# Machine-learning estimates for materials that may not exist (not calculations)

crystal & symmetry & theory & valence-band spin-splitting energy [meV] \\
\hline
C12H12FNO3 & P-1 & ML-r²SCAN with spin–orbit coupling & 0.00 \\
rhombohedral B₄W₄O₉F₄ & R3̄ & ML-r²SCAN with spin–orbit coupling & 0.00 \\
SrReN3 & C2/m & ML-r²SCAN with spin–orbit coupling & 0.00 \\
monoclinic strontium orthotellurate & P2₁/c & ML-r²SCAN with spin–orbit coupling & 0.00 \\
monoclinic Ca₂Cs₂UO₆ & C2/m & ML-r²SCAN with spin–orbit coupling & 0.00 \\
hexagonal CHLiO₂ & P6₃/mmc & ML-r²SCAN with spin–orbit coupling & 0.00 \\
trigonal RbNaCeBr₆ & P3̄1c & ML-r²SCAN with spin–orbit coupling & 0.00 \\
monoclinic NiP₂Se₆ & C2 & ML-r²SCAN with spin–orbit coupling & 28.61 \\
P13H15SrO3 & P-1 & ML-r²SCAN with spin–orbit coupling & 0.00 \\
trigonal Ca₂CdI₆ & P3̄1m & ML-r²SCAN with spin–orbit coupling & 0.00 \\
tetragonal C₁₆H₁₆BLiO₂₀ & I4̄ & ML-r²SCAN with spin–orbit coupling & 0.00 \\
CsRb2TlBr4 & P2/m & ML-r²SCAN with spin–orbit coupling & 0.00 \\
orthorhombic Mg₁₀Sn₃O₁₄Cl₄ & Pnnm & ML-r²SCAN with spin–orbit coupling & 0.00 \\
monoclinic Na₂ThCd₂I₄Cl₆ & C2 & ML-r²SCAN with spin–orbit coupling & 7.03 \\
hexagonal Ho₃CuGeS₇ & P6₃ & ML-r²SCAN with spin–orbit coupling & 27.31 \\
orthorhombic Ba₃YScS₆ & Pmn2₁ & ML-r²SCAN with spin–orbit coupling & 0.02 \\
orthorhombic ordered AgSn₀.₅Ge₀.₅S₂ & Pmn2₁ & ML-r²SCAN with spin–orbit coupling & 0.77 \\
K3LiBe2H8 & P-3m1 & ML-r²SCAN with spin–orbit coupling & 0.00 \\
tetragonal CsCd₄P₃ & P4/mmm & ML-r²SCAN with spin–orbit coupling & 0.00 \\
monoclinic Cs₂Tl₃Br₅ & C2/m & ML-r²SCAN with spin–orbit coupling & 0.00 \\
triclinic CaMgZn₂Sn₄As₈ & P1̄ & ML-r²SCAN with spin–orbit coupling & 0.00 \\
triclinic V₃Si₄Te₉RhS₃ & P1̄ & ML-r²SCAN with spin–orbit coupling & 0.01 \\
orthorhombic Na₄RhBr₇ & Pnnm & ML-r²SCAN with spin–orbit coupling & 0.00 \\
monoclinic PrSbF₈ & P2₁/m & ML-r²SCAN with spin–orbit coupling & 0.00 \\
Ca2SbO2SI & P21/m & ML-r²SCAN with spin–orbit coupling & 0.00 \\
Y(GaH4)3 & Fm-3c & ML-r²SCAN with spin–orbit coupling & 0.00 \\
tetragonal CaAl₂I₈ & I4₁/acd & ML-r²SCAN with spin–orbit coupling & 0.00 \\
orthorhombic Ca₃Se₂S₂I₂ & Aea2 & ML-r²SCAN with spin–orbit coupling & 0.12 \\
monoclinic CsNaAgP & P2₁/m & ML-r²SCAN with spin–orbit coupling & 0.00 \\
cubic Cs₂KRhBr₆ & Fm3̄m & ML-r²SCAN with spin–orbit coupling & 0.00 \\
rhombohedral TlGa₂I₆ & R3 & ML-r²SCAN with spin–orbit coupling & 14.59 \\
monoclinic Mg₄AsCl₅ & C2/m & ML-r²SCAN with spin–orbit coupling & 0.00 \\